amorphous 73PbO-27HfO₂ (mol%); ML-r2SCAN+rVV10 (remark: a learned potential made the glass); E_form: -2.1 eV per atom